Estimates from a network trained on simulations for known or invented materials

ML-r2SCAN with HSE06 band edges run on Li3CoFeS4 (space group P1), S vacancy (remark: further charges may be stable) finished: (−1/0) charge transition level above the VBM = 2.17 eV
ML-DFT (r2SCAN) run on SrScGe4N7 (space group P63mc) finished: effective mass of electrons = 0.28 m₀
ML-r2SCAN with HSE06's shift run on amorphous Cr65Te35 oxide (remark: a learned potential made the glass; this method failed a lab check) finished: estimated optical band gap (Tauc) = 3.51 eV
ML-DFT (r2SCAN) run on Eu2Nb6In2Cu2C3 (space group P4/mmm), (001) surface finished: E_vac − EF = 2.70 eV
ML-DFT (r2SCAN) run on SrCu3Ga (space group Imma) finished: estimated band-gap energy = 0.00 eV
ML-r2SCAN+rVV10 run on amorphous Zn50Ge50 oxide (remark: a learned potential made the glass) finished: energy of formation ΔEf = -1.68 eV/atom
ML-r2SCAN+rVV10 run on P-3m1 NiTe2(0001) on P-62m Pt2Ge(10-10), fit 3 (remark: this method failed a lab check) finished: work per unit area to separate the interface into two free surfaces = 1.58 J/m²
ML-DFT (r2SCAN) run on La5ZnNi3HgPd (space group I4mm) finished: bulk modulus K = 59 GPa